Estimates, from a fitted model

Columns: ML-estimated Young's modulus E [GPa]; ML-estimated formation enthalpy [eV/atom]; ML-estimated Debye temperature [kelvin]
YSiB2Co6 | 240 -0.43 509
MoTaV | 180 -0.11 326
TaNb4HN4 | 390 -1.07 488
Co2Te | 80 -0.07 246
Ba2GaNbO6 | 220 -3.02 460
Er₂Ho₂Ce₂Ge₆S₂₁ | 63 -1.35 272
Fe0.9Co0.1Si | 300 -0.37 664
Y₃Co₃.₃₄Al₀.₆₆ | 90 -0.28 282
Ti₀.₄₇V₀.₅₃C | 480 -0.76 915
Ba₃AlN₃ | 64 -0.93 241
Mo₂IrS [#194] | 210 -0.38 305
ZrSiCu₂ | 200 -0.53 388
ClTcV | 100 -0.74 300
Ta₀.₇₉Mn₂.₂₁ | 240 -0.13 379
AlSi3CO | 220 -0.75 713
LiSnPt₂ | 110 -0.67 223
Mo₀.₉W₀.₁ | 350 -0.02 443
Ni1.7Rh0.3C0.985 [P-3m1] | 210 -0.01 434
Hf₀.₅₃Nb₀.₄₇B₂ | 559 -0.94 757
CeMg₂Ge₂ | 100 -0.61 314
YGdYbLuSi₄O₁₄ [#12] | 180 -3.54 482
Tb(LiTe)₃ | 48 -1.32 219
La0.23Ho2.77SbO7 | 220 -3.31 453
N₀.₉₉₇₅Pt₀.₀₀₂₅ | 3.1 0.06 81.7
SmAl₁.₀₅Si₀.₁₉₂Ge₀.₇₆₈ | 130 -0.72 395
NdNi₂Si₁.₆Sn₀.₄ | 170 -0.75 374
ZnTiPt₂Sb₂ | 120 -0.71 253
Ti₂.₃Ru₂Sn₀.₇ [#136] | 220 -0.63 385
Mn₁.₃Se₁.₇ | 52 -0.68 224
HfTaTiNbVSi₅ [#225] | 280 -0.68 461
Zr₃SiC₂ | 300 -1.01 595
LiInTaN | 180 -0.61 315